amorphous Ta0.7La0.3O2.2 on monolayer MoTe2 by ML-r²SCAN with hybrid band edges (remark: a learned potential made the glass; this method failed a lab check) → ΔEc (barrier for electrons) 1.31 eV
PbCoHBP2O9 (P-1), (10-1) surface by ML-r²SCAN+U+rVV10 → IP 6.53 eV
CaMn2O4 (Pbcm), at 300 K by ML-r²SCAN+U → κL (isotopically pure) 6.3 W/m-K
TlNaSe2 (I-42d) by ML-r²SCAN+rVV10 → effective mass of a hole (m*h) 0.94 m_e